# Machine-learning estimates for known or invented materials (not calculations)

[ML-r²SCAN] Ti2AuIn in #139: interband ε2 (1.25 eV) = 21.4
[ML-r²SCAN] V2Pt6B in Fm-3m: interband ε2 (1.25 eV) = 30.0
[ML-r²SCAN] LaMg6Ag4 in P-6m2: interband ε2 (1.25 eV) = 21.7
[ML-r²SCAN] Zr2Zn3 in #43: interband ε2 (1.25 eV) = 30.6
[ML-r²SCAN] HfV5Pd6 in #71: interband ε2 (1.25 eV) = 36.7
[ML-r²SCAN] Hf4Zr2In5 in P2/m: interband ε2 (1.25 eV) = 30.0
[ML-r²SCAN] U2Nb3Sn2As2S8 in #62: interband ε2 (1.25 eV) = 9.1
[ML-r²SCAN] Si7AgRh16C7N in #156: interband ε2 (1.25 eV) = 22.5
[ML-r²SCAN] Y3Pt9In2 in Immm: interband ε2 (1.25 eV) = 30.4
[ML-r²SCAN] Ta2V2CuIrRu2 in I-4: interband ε2 (1.25 eV) = 42.2
[ML-r²SCAN] Sc8Ag2Al in #12: interband ε2 (1.25 eV) = 30.4
[ML-r²SCAN] HfTiC in Pmn21: interband ε2 (1.25 eV) = 20.3
[ML-r²SCAN] B3AuO in #63: interband ε2 (1.25 eV) = 11.8
[ML-r²SCAN] La2Ag4Sb2Al in I4/mmm: interband ε2 (1.25 eV) = 19.8
[ML-r²SCAN] Ti3OsB4 in #47: interband ε2 (1.25 eV) = 27.0
[ML-r²SCAN] Nb3V3Pt2 in #25: interband ε2 (1.25 eV) = 53.5
[ML-r²SCAN] Ba6AgN in #148: interband ε2 (1.25 eV) = 13.6
[ML-r²SCAN] Zr2TiGa2 in Immm: interband ε2 (1.25 eV) = 28.1
[ML-r²SCAN] Sr2Pt2Al3 in #12: interband ε2 (1.25 eV) = 20.9
[ML-r²SCAN] EuTe4 in #139: interband ε2 (1.25 eV) = 11.3
[ML-r²SCAN] ZrHfAuN in #63: interband ε2 (1.25 eV) = 29.0
[ML-r²SCAN] LaCa2Al6 in #191: interband ε2 (1.25 eV) = 22.0
[ML-r²SCAN] Sn5LiIn in #123: interband ε2 (1.25 eV) = 45.2
[ML-r²SCAN] ErMn15Fe3Ir3W3 in #139: interband ε2 (1.25 eV) = 40.2